Estimated by a model fitted to DFT

Task: estimate the ML-estimated r2SCAN+rVV10 result for orthorhombic CuSe2 (010) on top of orthorhombic ScAlO3 (001) (remark: this method failed a lab check: work of separation).
Answer: separation work 0.9 J/m^2

Task: estimate the ML-estimated r2SCAN+rVV10 result for hexagonal Hf5Ge3 (10-10) on top of face-centered cubic Pb (100).
Answer: separation work 2.2 J/m^2

Q: What does ML-estimated r2SCAN+rVV10 give for δ-TaNi3 (100) on top of D0a Cu3Al (100)?
A: The separation work is 4.5 J/m^2.

Q: What does ML-estimated r2SCAN+rVV10 give for Pm-3m PdCu3(110) on Fm-3m Cs2TeBr6(100) (remark: this method failed a lab check: work of separation)?
A: The separation work is 0.4 J/m^2.

Q: What does ML-estimated r2SCAN+rVV10 give for cubic CeO2 (110) on top of orthorhombic BaCO3 (001)?
A: The separation work is 1.1 J/m^2.

Q: What does ML-estimated r2SCAN+rVV10 give for rhombohedral NaNO3 (0001) on top of rhombohedral Ba3As2O8 (0001)?
A: The separation work is 0.3 J/m^2.

Task: estimate the ML-estimated r2SCAN+rVV10 result for hexagonal Cd (10-11) on top of cubic AlAs (110) (remark: this method failed a lab check: work of separation).
Answer: separation work 0.8 J/m^2

Q: What does ML-estimated r2SCAN+rVV10 give for the RuAl (110)/Si-ended W5Si3 (110) interface (remark: this method has passed no lab check, and failed one on pairs that react)?
A: The ideal work of separation (W_sep) is 3.9 J/m^2.

Q: What does ML-estimated r2SCAN+rVV10 give for B2 HoHg (100) on top of orthorhombic V6Si5 (010)?
A: The separation work is 3.4 J/m^2.

Q: What does ML-estimated r2SCAN+rVV10 give for tetragonal WB (001) on top of rutile-type CoF2 (100) (remark: this method failed a lab check: work of separation)?
A: The separation work is 1.3 J/m^2.

Q: What does ML-estimated r2SCAN+rVV10 give for tetragonal Nb5Se4 (100) on top of tetragonal BaTe2 (112) (remark: this method failed a lab check: work of separation)?
A: The separation work is 0.7 J/m^2.

Q: What does ML-estimated r2SCAN+rVV10 give for the Mo (110)/MoN (0001) interface (remark: this method has passed no lab check, and failed one on pairs that react)?
A: The ideal work of separation (W_sep) is 4.9 J/m^2.

Task: estimate the ML-estimated r2SCAN+rVV10 result for rhombohedral CuRhO2 (01-12) on top of cubic ZnAl2O4 (110).
Answer: separation work 1.4 J/m^2

Task: estimate the ML-estimated r2SCAN+rVV10 result for hexagonal PbI2 (0001) on top of ReO3-type ScF3 (110).
Answer: separation work 0.2 J/m^2

Q: What does ML-estimated r2SCAN+rVV10 give for hexagonal Ta4AlC3 (0001) on top of tetragonal Pt3Ge (211)?
A: The separation work is 5 J/m^2.

Task: estimate the ML-estimated r2SCAN+rVV10 result for hexagonal Mg (0001) on top of orthorhombic CaAg (001).
Answer: separation work 1.4 J/m^2

Q: What does ML-estimated r2SCAN+rVV10 give for cubic CoGa (111) on top of rhombohedral Y2C (0001)?
A: The separation work is 3.2 J/m^2.

Task: estimate the ML-estimated r2SCAN+rVV10 result for cubic BaNbO3 (100) on top of chalcopyrite MgGeAs2 (100) (remark: this method failed a lab check: work of separation).
Answer: separation work 1.6 J/m^2

Q: What does ML-estimated r2SCAN+rVV10 give for F-43m BeTe(100) on R-3m NaLuS2(10-14)?
A: The separation work is 0.9 J/m^2.

Q: What does ML-estimated r2SCAN+rVV10 give for cubic FeSi (110) on top of tetragonal InGaSb2 (001) [zincblende (100)]?
A: The separation work is 1.7 J/m^2.

Q: What does ML-estimated r2SCAN+rVV10 give for cubic RuAl (100) on top of monoclinic Pd7Se2 (10-1)?
A: The separation work is 3.9 J/m^2.

Q: What does ML-estimated r2SCAN+rVV10 give for hexagonal Sr (10-10) on top of cubic LiZn (111)?
A: The separation work is 0.9 J/m^2.

Q: What does ML-estimated r2SCAN+rVV10 give for body-centered cubic Na (100) on top of tetragonal Hf5Te4 (110)?
A: The separation work is 0.5 J/m^2.

Task: estimate the ML-estimated r2SCAN+rVV10 result for pyrite-type PdSb2 (111) on top of tetragonal CoSn2 (110).
Answer: separation work 2.2 J/m^2

Q: What does ML-estimated r2SCAN+rVV10 give for the Co (0001)/YB2 (10−11) interface (remark: this method has passed no lab check, and failed one on pairs that react)?
A: The ideal work of separation (W_sep) is 3.3 J/m^2.

Task: estimate the ML-estimated r2SCAN+rVV10 result for tetragonal Zr5Te4 (100) on top of cubic Mg2Si (111) (remark: this method failed a lab check: work of separation).
Answer: separation work 0.4 J/m^2

Q: What does ML-estimated r2SCAN+rVV10 give for P4/nmm InBi(102) on I4/mmm KAgO(101) (remark: this method failed a lab check: work of separation)?
A: The separation work is 0.6 J/m^2.

Q: What does ML-estimated r2SCAN+rVV10 give for Pm-3m TbZn(110) on P63/mmc Tb(10-10)?
A: The separation work is 1.8 J/m^2.

Q: What does ML-estimated r2SCAN+rVV10 give for I4/mmm TaNi2(112) on R-3m Bi2Te2Se(0001) (remark: this method failed a lab check: work of separation)?
A: The separation work is 1.7 J/m^2.

Q: What does ML-estimated r2SCAN+rVV10 give for face-centered cubic Pt (110) on top of InSe (0001) (P63/mmc) (remark: this method failed a lab check: work of separation)?
A: The separation work is 1.3 J/m^2.

Q: What does ML-estimated r2SCAN+rVV10 give for rhombohedral Bi (01-12) on top of NaCl-type TbAs (100)?
A: The separation work is 0.7 J/m^2.

Task: estimate the ML-estimated r2SCAN+rVV10 result for full-Heusler Co2FeAl (110) on top of hcp Er (10-10).
Answer: separation work 3.4 J/m^2